Estimated by a model fitted to DFT

Calculations on Ir₄Si₅ (001) [P2₁/m] deposited on TaN (10-10) [P-62m] with ML-r2SCAN+rVV10 yield a W_sep of 3.7 J/m².

Calculations on Fm-3m ErAs(100) on Fm-3m KH(110) with ML-r2SCAN+rVV10 (remark: this method failed a lab check: work of separation) yield a W_sep of 0.6 J/m².